Estimates, from a fitted model

# ML-estimated total thermal conductivity [W/(m K)]; ML-estimated bulk modulus [GPa]; ML-estimated isotropic shear modulus [GPa]; ML-estimated ΔH_f [eV/atom]; ML-estimated melting point T_m [K]
O₅SiSm₂, 2.75, 113, 60, -3.7, 2213
tetragonal BCeOSe₂ (P4/nmm), 1.93, 47.4, 21, -2.0, 1373
IrS₄Sn₂, 3.12, 74, 38, -0.58, 1257
Ag₉NaTe₅, 0.216, 47.9, 12, -0.20, 1070
PdTi₃, 13.2, 137, 49, -0.39, 1516
Se₃Sn₄, 1.23, 36.0, 18, -0.36, 831
As₉Cd₇Ge₃Rb, 1.15, 47.8, 22, -0.18, 1011
K₂O₆TeZr, 6.4, 149, 100, -2.4, 1942
BiCuSe₂, 0.76, 49.9, 20, -0.31, 921
Bi₂Br₃Cs₃I₆, 0.201, 12.3, 6.8, -1.1, 869
BaCr₃K₄Se₁₂, 0.73, 18.6, 9, -0.9, 910
HfO₆Rb₂W, 4.09, 143, 90, -2.8, 2051
H₄O₆SSr, 1.04, 40.8, 15, -1.7, 735
CuCr₁.₆₉Sn₀.₃₁S₄, 1.84, 91, 37, -0.77, 1402
Sc₀.₁Al₀.₉P, 10.3, 82, 39, -0.8, 1907
Be₀.₉₉Cd₀.₀₁Se, 49.4, 88, 52, -0.9, 2130